Estimated by a model fitted to DFT

Formula  Theory  Remark  Work of separation [J m-2]
CuAl₂(110) [I4/mcm]/BN(0001) [P6₃/mmc]  ML-estimated r2SCAN+rVV10  this method failed a lab check: work of separation  0.47